solid solution of potassium in palladium at a temperature of 600 K by ML-DFT (r2SCAN) → Gibbs energy of GB segregation -1.0 eV
Au in Al at 650 K by ML-DFT (r2SCAN) → Gibbs energy of GB segregation -0.4 eV
magnesium in hexagonal close-packed cobalt at 600 K by ML-DFT (r2SCAN) → Gibbs energy of GB segregation -0.5 eV
solid solution of arsenic in copper at a temperature of 500 K by ML-DFT (r2SCAN) → Gibbs energy of GB segregation -0.6 eV
solid solution of rhodium in copper at a temperature of 550 K by ML-DFT (r2SCAN) → Gibbs energy of GB segregation -0.1 eV
Mn in W at 800 K by ML-DFT (r2SCAN) → Gibbs energy of GB segregation -0.6 eV
solid solution of manganese in rhodium at a temperature of 450 K by ML-DFT (r2SCAN) → Gibbs energy of GB segregation -0.1 eV
Ta in Al at 500 K by ML-DFT (r2SCAN) → Gibbs energy of GB segregation -0.3 eV